Estimates for ideal, clean interfaces

| Crystal | Functional | Remark | Result |
|---|---|---|---|
| orthorhombic SrCaSi(001) covered by hexagonal Pm(0001) | ML-predicted r²SCAN+rVV10 | this method failed a lab check: work of separation | separation work 1.43 J m-2 |
| TiO2(100) [P42/mnm] covered by fcc Co(100) | ML-predicted r²SCAN+rVV10 | this method failed a lab check: work of separation | separation work 1.3 J m-2 |
| monoclinic HfZrO4(001) [ferroelectric hafnia (100)] covered by orthorhombic Ca3VN3(100) | ML-predicted r²SCAN+rVV10 | - | separation work 1.53 J m-2 |
| P4/mbm Hf3Ge2(100) on Fm-3m HfC(100) | ML-predicted r²SCAN+rVV10 | - | separation work 2.72 J m-2 |
| tetragonal Cu2CdGeSe4(103) covered by hexagonal K3P(10-10) | ML-predicted r²SCAN+rVV10 | - | separation work 0.94 J m-2 |
| hexagonal LaZn5(0001) covered by fcc Au(100) | ML-predicted r²SCAN+rVV10 | - | separation work 2.99 J m-2 |
| hexagonal CuS(0001) covered by cubic Ir(111) | ML-predicted r²SCAN+rVV10 | - | separation work 2.24 J m-2 |
| tetragonal Nb4O5(201) covered by trigonal ZrTe2(0001) | ML-predicted r²SCAN+rVV10 | - | separation work 0.76 J m-2 |
| orthorhombic GeS(100) covered by cubic HfN(100) | ML-predicted r²SCAN+rVV10 | this method failed a lab check: work of separation | separation work 1.2 J m-2 |
| tetragonal Ta2Si(211) covered by orthorhombic Pd3Te2(021) | ML-predicted r²SCAN+rVV10 | - | separation work 3.14 J m-2 |
| monoclinic ZrSe3(001) covered by cubic Mg2Ge(111) | ML-predicted r²SCAN+rVV10 | - | separation work 0.92 J m-2 |
| cubic CoGa(111) covered by tetragonal Zr2Ni(211) | ML-predicted r²SCAN+rVV10 | - | separation work 4.89 J m-2 |
| monoclinic ZrTe3(001) covered by MoSi2-type TaNi2(001) | ML-predicted r²SCAN+rVV10 | - | separation work 1.75 J m-2 |
| orthorhombic HfSi(001) covered by tetragonal Ti5Te4(110) | ML-predicted r²SCAN+rVV10 | - | separation work 1.56 J m-2 |
| Mo-terminated Mo2B(001) with a Rh(111) overlayer | ML-predicted r²SCAN+rVV10 | this method has passed no lab check, and failed one on pairs that react | ideal work of separation (W_sep) 5.76 J m-2 |
| orthorhombic In4Te3(010) covered by tetragonal MgF2(110) | ML-predicted r²SCAN+rVV10 | - | separation work 0.27 J m-2 |
| P4/mmm TiAl(001) on R32 Ni3S2(10-11) | ML-predicted r²SCAN+rVV10 | - | separation work 4.11 J m-2 |
| cubic ThN(100) covered by B2 YAg(111) | ML-predicted r²SCAN+rVV10 | - | separation work 1.85 J m-2 |
| tetragonal AcOBr(001) covered by cubic Mg2Ge(110) | ML-predicted r²SCAN+rVV10 | - | separation work 0.29 J m-2 |
| C2/m Sr2Ru3O10(10-1) on Fm-3m LuS(100) | ML-predicted r²SCAN+rVV10 | - | separation work 4.17 J m-2 |
| cubic TiC(100) covered by cubic SrMg(100) | ML-predicted r²SCAN+rVV10 | - | separation work 1.87 J m-2 |
| orthorhombic PdSi(101) covered by hexagonal WN(0001) | ML-predicted r²SCAN+rVV10 | - | separation work 4.08 J m-2 |
| tetragonal Ba3In2O6(001) covered by cubic ZrIr3(100) | ML-predicted r²SCAN+rVV10 | this method failed a lab check: work of separation | separation work 1.89 J m-2 |
| PbFCl-type LaSF(001) covered by tetragonal InGaAs2(100) [zincblende (110)] | ML-predicted r²SCAN+rVV10 | - | separation work 0.66 J m-2 |
| cubic TiRu(111) covered by bcc K(110) | ML-predicted r²SCAN+rVV10 | - | separation work 1.2 J m-2 |
| hexagonal Cr2AlC(0001) covered by cubic YbHg(111) | ML-predicted r²SCAN+rVV10 | - | separation work 2.6 J m-2 |
| Fm-3m YP(100) on I4/mmm ZrH2(101) | ML-predicted r²SCAN+rVV10 | - | separation work 1.32 J m-2 |
| tetragonal TiGa3(112) covered by CsCl-type LiTl(100) | ML-predicted r²SCAN+rVV10 | - | separation work 1.41 J m-2 |
| trigonal AgScSe2(0001) covered by L12 NbIr3(110) | ML-predicted r²SCAN+rVV10 | this method failed a lab check: work of separation | separation work 2.16 J m-2 |
| hexagonal TaSi2(10-10) covered by cubic TaC(100) | ML-predicted r²SCAN+rVV10 | - | separation work 2.72 J m-2 |
| rock-salt LaBi(100) covered by tetragonal W5Si3(100) | ML-predicted r²SCAN+rVV10 | - | separation work 1.8 J m-2 |
| rhombohedral ZnPtF6(01-12) covered by monoclinic InTaO4(110) | ML-predicted r²SCAN+rVV10 | - | separation work 0.64 J m-2 |